Estimates, from a fitted model

Columns: ML-estimated bandgap [eV]; ML-estimated Debye temperature [K]; ML-estimated highest phonon frequency [cm⁻¹]
MoS$_{0.53}$Se$_{1.47}$: 1.64 272 430
Cs4Hg3PbI12: 2.11 99.4 160
Ga$_3$O$_3$Rb: 3.32 336 700
Lu0.3Nd0.7VO4: 3.54 395 890
KInO$_{0.6}$S$_{1.4}$: 2.95 233 560
GdCoSe3: 0.46 241 240
In$_{0.8}$Mn$_{0.2}$As [F$\bar{4}$3m, cubic]: 0.55 212 230
Zn$_2$GeSiP$_4$: 2.02 444 480
Fe(BrO3)3: 2.47 266 890
Mg2Pb0.9Sn0.1: 0.11 270 220
TiTb3Se6: 0.46 245 240
LiZn$_2$BCl$_2$O$_3$: 6.29 282 1400
NaScSiO4 [Pnma]: 6.28 642 980
KTl$_{0.6}$In$_{0.4}$SnS$_4$: 2.28 176 380
Ag$_6$Mg$_{0.96}$Zn$_{0.04}$O$_4$: 1.72 206 570
Tb$_2$InNbO$_7$: 3.84 445 820